ML estimates for known or invented materials

Task: estimate the ML-r2SCAN result for TaB4 (Pnnm, no. 58) (remark: without LO-TO splitting).
Answer: highest optical phonon frequency at Γ 980 cm^-1

Task: estimate the ML-r²SCAN+U and HSE06 result for V2TiO6 (Cm, no. 8).
Answer: electronic dielectric constant 5.64

Q: What does ML-HSE06 + SOC give for the AlAsP (P content 12.5%)–GaAsP (P content 12.5%) heterointerface grown on GaAs(001) (remark: this method failed a lab check)?
A: The valence band discontinuity ΔEv (positive if higher in AlAs0.875P0.125) is -0.60 eV.

Q: What does ML-r²SCAN+rVV10 give for monolayer WS2 on TiS2?
A: The energy per unit area to separate the interface into unrelaxed slabs is 0.28 J m⁻².

Q: What does ML-r²SCAN and r²SCAN+rVV10 give for Ca3ScAlSb4 (Pnma)?
A: The electronic dielectric constant is 11.0.

Q: What does ML-r²SCAN+rVV10 give for amorphous Ge40S32Te28 (remark: a learned potential made the glass)?
A: The energy of formation is -0.09 eV/atom.

Task: estimate the ML-r2SCAN result for the crystalline Mn3TlN4–HfO2 interface (remark: a learned potential made the glass).
Answer: work per unit area to separate the interface without relaxation 1.41 J m⁻²

Task: estimate the ML-r2SCAN result for Tm2TeO6 (P321, no. 150).
Answer: G 68 GPa

Task: estimate the ML-r²SCAN+rVV10 result for LaPd3(100) (Pm-3m) on a PdCu3(110) (Pm-3m) substrate, fit 4 (remark: this method failed a lab check).
Answer: ideal work of separation 3.46 J m⁻²

Q: What does an ML model of the study of adsorption in HSE06+D4 (starting from r²SCAN's structures) give for SnCu2ZnGe2(100) surface (C2/m, no. 12)?
A: The HSE06-D4 adsorption energy of CO is -0.41 eV.

Q: What does ML-r²SCAN+rVV10 with HSE06 band edges give for monolayer ZrS3 on Nb(110) (remark: this method failed a lab check)?
A: The electron barrier height is -0.04 eV.

Task: estimate the ML-HSE06 result for Ni2Cs3Se4 (P-1, no. 2).
Answer: estimated bandgap 1.60 eV

Q: What does ML-r²SCAN+rVV10 give for InAgSe2 (R3m, no. 160)?
A: The G is 10.8 GPa.

Q: What does ML-r²SCAN+rVV10 give for amorphous Al47Se27Mg20P6 oxide (remark: a learned potential made the glass)?
A: The mass density is 3.51 g/cc.

Q: What does ML-r2SCAN give for CoFeC (Pnma, no. 62)?
A: The electron-phonon resistivity at 300 K is 40.1 uOhm cm.

Task: estimate the ML-r2SCAN result for ordered Hf2.25Ti0.75GaRu3Rh (P2/c, no. 13).
Answer: enthalpy of formation -0.83 eV/atom

Q: What does ML-r²SCAN+rVV10 give for ScSe2(111) surface (P2/c, no. 13) (from the bulk band edges)?
A: The ionization potential (IP) is 5.55 eV.

Task: estimate the ML-r²SCAN+rVV10 with HSE06 band edges result for BaI2(001) (Pnma)/Si3N4(10-10) (P31c).
Answer: valence band discontinuity ΔEv (positive if higher in BaI2) 0.12 eV

Q: What does ML-RPBE give for Ir3Ni13In2Ca4(010) surface (Cmcm, no. 63)?
A: The *CO adsorption energy ΔE from RPBE is -1.68 eV.

Task: estimate the ML model of the study of adsorption in HSE06 (starting from r²SCAN's structures) result for VNdO4(001) surface (I41/a, no. 88).
Answer: energy of adsorption of H2O from the Heyd–Scuseria–Ernzerhof (HSE06) functional -0.78 eV

Task: estimate the ML-HSE06 result for AgSSe (Fdd2, no. 43).
Answer: estimated bandgap 0.36 eV

Task: estimate the ML-r2SCAN result for the (010) surface of KCdScS3 (Cmcm).
Answer: γ_surf 0.30 J m⁻²

Q: What does ML-r2SCAN give for ScTl2RbF6(101) surface (P21/c, no. 14)?
A: The γ_surf is 0.23 J m⁻².

Q: What does ML-r²SCAN+U give for Ti2CuTeO8 (Cmmm, no. 65) (remark: without LO-TO splitting)?
A: The highest optical phonon frequency at Γ is 790 cm^-1.

Task: estimate the ML-r²SCAN+rVV10 result for non-crystalline Se0.4Ta0.31Te0.29 (remark: a learned potential made the glass).
Answer: Young's modulus 35.7 GPa

Q: What does ML-r²SCAN+rVV10 give for OsFe2PdTaGe(001) surface (Cmc21, no. 36)?
A: The γ_surf is 2.39 J m⁻².

Q: What does ML-r2SCAN give for Cu2Pt2Zr (C2/m, no. 12)?
A: The bulk elastic modulus is 190 GPa.

Task: estimate the ML-r2SCAN result for Rh4Hf5 (Pnma, no. 62).
Answer: G 42.0 GPa

Q: What does ML-r2SCAN give for Zn3Be3Mg2Te8 (P1, no. 1)?
A: The effective hole mass is 0.61 mₑ.

Task: estimate the ML-r²SCAN+rVV10 result for 1L WS2 supported on Nb(110).
Answer: energy per unit area to separate the interface into unrelaxed slabs 1.78 J m⁻²

Q: What does ML-r²SCAN+rVV10 give for AuKH3 (P-1, no. 2)?
A: The average electron effective mass is 0.46 mₑ.

Task: estimate the ML-r²SCAN on a learned potential's paths result for Fe migration by the vacancy mechanism in Zr3Fe6Se14O2 (P-1) (charge: 3, path: the easiest).
Answer: migration barrier Em 0.96 eV